Q: What does ML-r2SCAN+rVV10 with HSE06 band edges give for a Sr(111) coating on CaF2(110)?
A: The Schottky barrier Φ_n is 1.80 eV.

Task: estimate the ML-r2SCAN+rVV10 with HSE06 band edges result for a Ni(001) coating on SnO(001).
Answer: Schottky barrier Φ_n -0.11 eV

Task: estimate the ML-r2SCAN+rVV10 with HSE06 band edges result for Rh(111) on La2SiO5(−101) (X1 oxyorthosilicate structure).
Answer: Schottky barrier Φ_n 3.21 eV

Q: What does ML-r2SCAN+rVV10 with HSE06 band edges give for a Pb(111) coating on YAlO3(010)?
A: The Schottky barrier Φ_n is 3.70 eV.

Task: estimate the ML-r2SCAN+rVV10 with HSE06 band edges result for an Ir(111) coating on ZnGa2O4(001).
Answer: Schottky barrier Φ_n 1.54 eV

Q: What does ML-r2SCAN+rVV10 with HSE06 band edges give for Rh(001) on PbWO4(001) (scheelite structure)?
A: The Schottky barrier Φ_n is 1.91 eV.

Task: estimate the ML-r2SCAN+rVV10 with HSE06 band edges result for an Ir(111) coating on V2O5(001).
Answer: Schottky barrier Φ_n 0.47 eV

Q: What does ML-r2SCAN+rVV10 with HSE06 band edges give for an Ag(111) coating on NaTaO3(001)?
A: The Schottky barrier Φ_n is 0.27 eV.